Machine-learning estimates for real and hypothetical materials (not first-principles results)

When Mg$_2$Rh$_4$CuGa$_3$ in P$\bar{4}$m2 is calculated with ML-DFT-r2SCAN, the elastic stiffness C44 is 53 GPa. We ran ML-r2SCAN+rVV10 on Ge$_4$Pd$_3$Pt$_3$S$_{17}$ in Pm and found that its elastic stiffness C44 is 17 GPa. When Fr$_8$KNa$_7$Ir$_4$S$_{16}$ in P2$_1$/m is calculated with ML-DFT-r2SCAN, the elastic stiffness C44 is 11 GPa. We ran ML-DFT-r2SCAN on RbAsB2O6 in Pmn21 and found that its elastic stiffness C44 is 15 GPa. We ran ML-DFT-r2SCAN on CoNiBeSi in P4mm and found that its elastic stiffness C44 is 151 GPa. We ran ML-r2SCAN+U on Lu$_2$NiF$_8$ in C2/m and found that its elastic stiffness C44 is 43 GPa. We ran ML-DFT-r2SCAN on NaZr$_2$N$_3$ in Cmc2$_1$ and found that its elastic stiffness C44 is 55 GPa. When MnV$_3$Fe$_8$CoSi$_6$ in P1 is calculated with ML-DFT-r2SCAN, the elastic stiffness C44 is 143 GPa. When SrPO$_3$ in I4/mcm is calculated with ML-r2SCAN+U, the elastic stiffness C44 is 32 GPa. When CrSi$_3$Zn$_2$ in P4/mmm is calculated with ML-DFT-r2SCAN, the elastic stiffness C44 is 63 GPa. When Sr3Ga15Si2HgC2 in Imm2 is calculated with ML-DFT-r2SCAN, the elastic stiffness C44 is 36 GPa. We ran ML-r2SCAN+U on CdFeSi$_2$O$_6$ in C2/c and found that its elastic stiffness C44 is 58 GPa.